Estimated by a model fitted to DFT

Formula  Space group  Case  Functional  Result
GaP  F-43m  Sn atom at an interstitial site in charge state 0, zinc-blende  estimated r2SCAN  migration enthalpy 0.89 eV
4H-SiC  -  substitutional Cl on the C sublattice paired with Sb in place of one Si atom  estimated HSE06  pair binding energy (Cl_C(-1) + Sb_Si(+1) → Cl_C–Sb_Si(0)) 1.09 eV
sinoite (Si2N2O)  -  La at a site normally held by Si and substitutional Se on the O site side by side  surrogate HSE06  binding energy of the pair in charge state -1 0.43 eV
wurtzite GaN  -  complex of the Y-on-Ga substitution and As occupying one N site at nearest-neighbour separation  estimated HSE06  binding energy of the pair in charge state 0 -0.37 eV